Surrogate-model predictions for real and hypothetical materials (not simulated directly).

At the ML-r2SCAN+rVV10 with HSE06 band edges level, Si replacing Bi in tetragonal Rb2TlBi (P4, #75) (remark: further charges may be stable) shows a (0/-) charge transition level above the VBM of 0.60 eV.
At the ML-r2SCAN level, tetragonal MgCd4O5 (I-4, #82) shows an isotopically pure average lattice thermal conductivity at 300 K (r2SCAN, BTE) of 8.3 W m⁻¹ K⁻¹.
According to ML-r2SCAN with hybrid band edges, Si0.9Al0.1O0.43N1.01 on a ML WSe2 substrate (remark: a learned potential made the glass; this method failed a lab check) has a conduction band offset (Si0.9Al0.1O0.43N1.01 relative to WSe2) of 1.52 eV.
According to ML-r2SCAN with HSE06 band edges, Ga vacancy in NaCd2GaS4 (I-42m) (in the growth that favours it most) (remark: further charges may be stable) has an energy of defect formation with the Fermi level at the gap centre of 2.77 eV.